# Estimates from a network trained on simulations for real and hypothetical materials

Calculations on glassy Nb0.55Lu0.45O2.05 with ML-r2SCAN+rVV10 (remark: a learned potential made the glass) yield a Young's modulus of 92 GPa.
With ML-r2SCAN+rVV10, we obtain for glassy cobalt-silicon (40 at.% Co and 60 at.% Si, mass density 2.397 g cm⁻³) (remark: a learned potential made the glass) a Young's modulus of 172 GPa.